Surrogate-model predictions

Within ML-predicted r2SCAN+rVV10, an orthorhombic YF3(101)/trigonal HfSe2(0001) junction is found to have a work per unit area to separate the interface into two free surfaces of 0.24 J m⁻².
a cubic ScNi2(110)/cubic Ge(110) junction was studied in ML-predicted r2SCAN+rVV10 (remark: this method failed a lab check: work of separation), where its work per unit area to separate the interface into two free surfaces equals 3.33 J m⁻².
a tetragonal Ca4As2O(001)/cubic CaS(100) junction was studied in ML-predicted r2SCAN+rVV10, where its work per unit area to separate the interface into two free surfaces equals 0.49 J m⁻².
Within ML-predicted r2SCAN+rVV10, a monoclinic MoTe2(001)/cubic PbSe(110) junction (remark: this method failed a lab check: work of separation) is found to have a work per unit area to separate the interface into two free surfaces of 0.39 J m⁻².
Within ML-predicted r2SCAN+rVV10, the interface between RuAl(110) and HfSi2(111) (C49 type) (remark: this method has passed no lab check, and failed one on pairs that react) is found to have a reversible work per unit area to separate the interface into two free surfaces of 4.15 J m⁻².
Within ML-predicted r2SCAN+rVV10, a cubic TbMg(100)/tetragonal TiGa3(112) junction is found to have a work per unit area to separate the interface into two free surfaces of 2.67 J m⁻².
a hexagonal ZrTe(11-20)/cubic Al(110) junction was studied in ML-predicted r2SCAN+rVV10, where its work per unit area to separate the interface into two free surfaces equals 1.32 J m⁻².
Al(001) on KBr(001) (rock salt structure) was studied in ML-predicted r2SCAN+rVV10 (remark: this method failed a lab check: a work of adhesion's change between two substrates), where its reversible work per unit area to separate the interface into two free surfaces equals 0.27 J m⁻².
Within ML-predicted r2SCAN+rVV10, a cubic YB12(111)/hexagonal ZrNi3(0001) junction is found to have a work per unit area to separate the interface into two free surfaces of 5.43 J m⁻².
I4/mcm Co2B(110) on Fm-3m SrS(100) was studied in ML-predicted r2SCAN+rVV10 (remark: this method failed a lab check: work of separation), where its work per unit area to separate the interface into two free surfaces equals 1.35 J m⁻².
a cubic Rh(110)/tetragonal Zr5Te4(100) junction was studied in ML-predicted r2SCAN+rVV10, where its work per unit area to separate the interface into two free surfaces equals 3.48 J m⁻².
a tetragonal Zr5Te4(100)/hexagonal CdBr2(0001) [4H polytype] junction was studied in ML-predicted r2SCAN+rVV10 (remark: this method failed a lab check: work of separation), where its work per unit area to separate the interface into two free surfaces equals 0.24 J m⁻².